Estimated by a model fitted to DFT

{"compound": "InP", "system": "Au in interstitial configuration [-1], zinc-blende", "method": "ML-predicted r2SCAN", "long-range migration barrier [eV]": 0.83}
{"compound": "orthorhombic Si2N2O", "system": "Mn on interstitial sites, q = 0", "method": "ML-predicted HSE06", "migration enthalpy [eV]": 0.41}
{"compound": "LiTaO3", "system": "interstitial La atom in the +3 charge state, rhombohedral", "method": "ML-predicted r2SCAN", "long-range migration barrier [eV]": 3.07}
{"compound": "SnO2", "space_group": "P42/mnm", "system": "Ge_i in charge state +2, rutile", "method": "estimated r2SCAN", "kinetic barrier to long-range diffusion [eV]": 0.72}